Estimated by a model fitted to DFT

With estimated HSE06, we obtain for the Ag_Si-Ru_Si complex in silicon a Fermi-level-dependent binding energy at mid-gap of 1.82 eV.